None of the values below was calculated or measured; each is a machine-learned estimate of what the named method would yield. Some random noise has been added.

The ML-estimated r2SCAN value of the dopant segregation energy for the Al_i defect at the Pt/Ge(110) interface (remark: an idealized interface) is -4.2 eV.
In the case of interstitial Na at the boundary between Si(001) and a film of Pt (fcc) (remark: an idealized interface), the minimum segregation energy (interface minus semiconductor interior, at the most favourable site) from ML-estimated r2SCAN is -1.0 eV.
In the case of the Ni_i defect at the interface of Sn on Si(111) (remark: an idealized interface), the segregation energy (minimum dopant energy over interface sites minus its energy within the semiconductor) from ML-estimated r2SCAN is -1.3 eV.
Applied to the Pd interstitial at the interface that Si(111) forms with VIr3 (remark: an idealized interface), ML-estimated r2SCAN gives the segregation energy per dopant atom as -2.1 eV.
If ML-estimated r2SCAN is used for one Li atom in an interstitial position at the buried interface of ScGa2-covered Si(001) (remark: an idealized interface), the resulting segregation energy (energy change on moving the dopant from inside the semiconductor to its most stable interface site) is -0.66 eV.
When the Mn_i defect at the junction of RhGa (relaxed from COD 1540930) and Si(001) (remark: an idealized interface) is treated with ML-estimated r2SCAN, the solute segregation energy (energy with the dopant at its preferred interface site less that with it in the semiconductor) is -2.14 eV.
Question: For the Au interstitial at the interface between HfRh (relaxed from COD 1522742) and Si(001) (remark: an idealized interface), what is the minimum segregation energy (interface minus semiconductor interior, at the most favourable site) in ML-estimated r2SCAN? Answer: -2.4 eV.
The ML-estimated r2SCAN value of the bulk-to-interface transfer energy (dopant energy at the best interface site minus that in the semiconductor) for the Ga-on-Si substitution at the interface of Si(111) with an overlayer of V3Pd (remark: an idealized interface) is -0.72 eV.
For the NbRh3/Si(001) heterointerface hosting Pt at an interstitial site (remark: an idealized interface), the ML-estimated r2SCAN segregation energy (final minus initial energy as the dopant leaves the semiconductor interior for the best interface site) is -1.61 eV.
Method: ML-estimated r2SCAN; property: solute segregation energy (energy with the dopant at its preferred interface site less that with it in the semiconductor); structure: an extra B atom between lattice sites at the interface of Si(001) with an overlayer of ScNiGa2 (relaxed from COD 1522446) (remark: an idealized interface); value: -3.8 eV.
Entry for the As-on-Si substitution at the junction of Cd and Si(111) (remark: an idealized interface): ML-estimated r2SCAN segregation energy (energy change on moving the dopant from inside the semiconductor to its most stable interface site) = -1.0 eV.
